Estimated by a model fitted to DFT

1. P4/mmm CoPt(001)/R-3m Bi(0001) stack: ML-r²SCAN+rVV10 separation work 2.16 J/m^2
2. Im-3m Ir3Ge7(100)/I-42d CuAlTe2(001) stack: ML-r²SCAN+rVV10 (remark: this method failed a lab check: work of separation) separation work 1.5 J/m^2
3. Pm-3m LuMg(100)/Pm-3m PdCu3(110) stack: ML-r²SCAN+rVV10 separation work 3.77 J/m^2
4. P6/mmm LaGa2(0001)/R-3m KNdS2(0001) stack: ML-r²SCAN+rVV10 (remark: this method failed a lab check: work of separation) separation work 0.72 J/m^2
5. Ni(001) on ZnF2(100) (rutile structure): ML-r²SCAN+rVV10 (remark: this method has passed no lab check, and failed one on pairs that react) ideal work of separation (W_sep) 1.05 J/m^2
6. film of TiAl(101) on Sr-terminated SrZrO3(010) (orthorhombic perovskite structure): ML-r²SCAN+rVV10 (remark: this method failed a lab check: a work of adhesion's change between two substrates) ideal work of separation (W_sep) 1.09 J/m^2
7. Pm-3m TiRe(100) on Pnma LaYO3(100): ML-r²SCAN+rVV10 (remark: this method failed a lab check: work of separation) separation work 1.97 J/m^2
8. film of Pb(111) on TiSi(110) (FeB structure): ML-r²SCAN+rVV10 (remark: this method has passed no lab check, and failed one on pairs that react) ideal work of separation (W_sep) 1.31 J/m^2
9. Fd-3m HfW2(110)/R-3m AgScO2(01-12) stack: ML-r²SCAN+rVV10 (remark: this method failed a lab check: work of separation) separation work 2.64 J/m^2
10. I4/mmm ZrH2(112)/Fm-3m Au(111) stack: ML-r²SCAN+rVV10 separation work 2.35 J/m^2
11. I4/mcm Hf2Si(001)/I4/mmm MoSi2(001) stack: ML-r²SCAN+rVV10 separation work 4.39 J/m^2
12. Pnma TiB(001)/Cmce Ba2PdF6(100) stack: ML-r²SCAN+rVV10 (remark: this method failed a lab check: work of separation) separation work 2.37 J/m^2